Estimates for ideal, clean interfaces

Q: What does ML-estimated r²SCAN+rVV10 give for Au(001) on Nb-terminated NbB₂(0001) (remark: this method has passed no lab check, and failed one on pairs that react)?
A: The work of separation is 4.31 J/m2.

Task: estimate the ML-estimated r²SCAN+rVV10 result for a trigonal Ba₃MgNb₂O₉(101̄2)/cubic GeTe(100) stack.
Answer: work of separation 0.74 J/m2

Q: What does ML-estimated r²SCAN+rVV10 give for a hexagonal Tb(101̄0)/cubic LaMg₃(100) stack?
A: The work of separation is 1.92 J/m2.

Task: estimate the ML-estimated r²SCAN+rVV10 result for a cubic ZrN(100)/monoclinic Sr₂Ru₃O₁₀(100) stack.
Answer: work of separation 3.06 J/m2

Q: What does ML-estimated r²SCAN+rVV10 give for TiAl(101) on Ta2Si(112) (CuAl2 structure) (remark: this method has passed no lab check, and failed one on pairs that react)?
A: The work of separation is 3.69 J/m2.

Q: What does ML-estimated r²SCAN+rVV10 give for a trigonal Ta₂C(0001)/tetragonal MgF₂(101) stack (remark: this method failed a lab check: work of separation)?
A: The work of separation is 1.24 J/m2.

Task: estimate the ML-estimated r²SCAN+rVV10 result for P42/mnm CoGa3(001) on Cmce Ba5Sb4(201) (remark: this method failed a lab check: work of separation).
Answer: work of separation 1.7 J/m2

Task: estimate the ML-estimated r²SCAN+rVV10 result for a trigonal SnS₂(0001)/cubic GaN(100) stack.
Answer: work of separation 1.95 J/m2

Q: What does ML-estimated r²SCAN+rVV10 give for Fm-3m HoAs(100) on Pm-3m MgAu(110)?
A: The work of separation is 1.16 J/m2.

Q: What does ML-estimated r²SCAN+rVV10 give for Au(001) on Al-terminated Ti₃AlC₂(0001) (remark: this method has passed no lab check, and failed one on pairs that react)?
A: The work of separation is 3.15 J/m2.

Q: What does ML-estimated r²SCAN+rVV10 give for R3m InSe(0001) on Fm-3m PbS(100)?
A: The work of separation is 0.27 J/m2.

Task: estimate the ML-estimated r²SCAN+rVV10 result for a tetragonal NbAs(103)/orthorhombic Ta₅B₆(010) stack.
Answer: work of separation 2.86 J/m2

Task: estimate the ML-estimated r²SCAN+rVV10 result for CoAl(110) on ReO₃(110) (remark: this method has passed no lab check, and failed one on pairs that react).
Answer: work of separation 1.26 J/m2

Task: estimate the ML-estimated r²SCAN+rVV10 result for W(110) on 4H-type SiC(112̄0) (remark: this method failed its lab check).
Answer: work of separation 4.27 J/m2

Task: estimate the ML-estimated r²SCAN+rVV10 result for La(001) on MgF2(100) (rutile structure) (remark: this method failed a lab check: a work of adhesion's change between two substrates).
Answer: work of separation 0.51 J/m2

Q: What does ML-estimated r²SCAN+rVV10 give for a hexagonal CrSb(101̄0)/tetragonal Ga₂Te₅(101) stack (remark: this method failed a lab check: work of separation)?
A: The work of separation is 0.85 J/m2.